Machine-learning estimates, not calculations

| Crystal | Theory | Remark | Work of interfacial separation [J/m^2] |
|---|---|---|---|
| P-62m Pd2Si(0001) on P-3m1 Sb2Te(0001) | ML-r²SCAN+rVV10 | - | 1.28 |
| hexagonal MgTe (10-10) deposited on hexagonal Li<sub>3</sub>As (10-10) | ML-r²SCAN+rVV10 | - | 0.68 |
| cubic Pd (111) deposited on cubic PaIr<sub>3</sub> (110) | ML-r²SCAN+rVV10 | - | 4.24 |
| cubic TaC (100) deposited on cubic IrAs<sub>3</sub> (100) | ML-r²SCAN+rVV10 | this method failed a lab check: work of separation | 1.14 |
| tetragonal AgGaSe<sub>2</sub> (101) deposited on orthorhombic OsSb<sub>2</sub> (010) | ML-r²SCAN+rVV10 | - | 0.75 |
| P-43m Cu3TaS4(100) on P63mc ZnO(11-20) | ML-r²SCAN+rVV10 | - | 1.11 |
| hexagonal Ti (0001) deposited on trigonal SiTe<sub>2</sub> (10-10) | ML-r²SCAN+rVV10 | - | 2.87 |
| Pnma SrZnO2(001) on P-3m1 TiS2(0001) | ML-r²SCAN+rVV10 | - | 0.61 |